{"compound": "triclinic Ca6CuPoMo3O18", "space_group": "P-1", "method": "ML-r2SCAN+rVV10", "width of the widest forbidden frequency range between phonon bands [cm-1]": 47}
{"compound": "orthorhombic Ra2ZnS3", "space_group": "Pnma", "method": "ML-r2SCAN+rVV10", "width of the widest forbidden frequency range between phonon bands [cm-1]": 16}
{"compound": "orthorhombic Sr2LuZnO5", "space_group": "Cmc21", "method": "ML-r2SCAN", "width of the widest forbidden frequency range between phonon bands [cm-1]": 28}
{"compound": "orthorhombic La4Ga2O9", "space_group": "Immm", "method": "ML-r2SCAN+U", "width of the widest forbidden frequency range between phonon bands [cm-1]": 29}
{"compound": "monoclinic RhSnTe", "space_group": "P21/c", "method": "ML-r2SCAN", "width of the widest forbidden frequency range between phonon bands [cm-1]": 0}
{"compound": "AlGaN2O8", "space_group": "Cc", "method": "ML-r2SCAN+rVV10", "width of the widest forbidden frequency range between phonon bands [cm-1]": 302}
{"compound": "Ba6ScCr(BO3)6", "space_group": "R-3", "method": "ML-r2SCAN+U", "width of the widest forbidden frequency range between phonon bands [cm-1]": 231}
{"compound": "triclinic Na4In2Ga3Si3ClO15", "space_group": "P-1", "method": "ML-r2SCAN", "width of the widest forbidden frequency range between phonon bands [cm-1]": 174}